Estimates, from a fitted model

# ML-estimated band gap [electronvolts]; ML-estimated volume modulus [GPa]; ML-estimated atomic volume [Å³]; ML-estimated highest zone-centre phonon frequency [cm^-1]; ML-estimated formation enthalpy [eV/atom]
Ta0.7Nb0.3MnH2O5 is 2.1 97 9.79 2260 -2.1
SiH$_6$BF$_4$N$_3$ is 7.2 24.1 9.11 3236 -1.5
Sb$_2$SeO$_2$ is 1.5 53 18.18 481 -1.0
NbKSiO$_5$ is 3.9 82 13.98 1111 -2.9
LaZn$_{2.76}$Be$_{0.24}$P$_3$ is 0.55 73 19.88 429 -0.74
DyKO2 is 5.7 86 16.14 469 -3.1
Ca$_{0.06}$Ba$_{1.664}$H$_{2.447}$Cl is 3.3 31.3 21.0 948 -1.3
YSe$_{0.9}$Te$_{0.1}$BO$_2$ is 3.1 51 18.95 1460 -2.7
SrNaTeO$_3$F is 4.2 42.0 16.36 710 -2.4
Be$_3$As$_2$ is 1.3 83 14.31 602 -0.28
Bi$_6$Ga$_2$Rb$_9$Br$_{33}$ is 2.6 13.0 35.9 214 -1.3
KYS$_{1.9}$O$_{0.1}$ is 4.0 49.2 25.1 309 -2.2
Li$_{0.8}$Na$_{0.2}$S$_4$Sn$_{1.86}$ is 1.9 43.8 22.1 375 -0.75
rhombohedral CdNa$_2$SiS$_4$ (R3c) is 3.4 34.0 22.7 549 -1.1
As2NaSbSe6 is 1.4 22.8 26.3 280 -0.33
orthorhombic InTaTe$_2$O$_8$ (Pca2$_1$) is 3.8 58 14.09 889 -1.8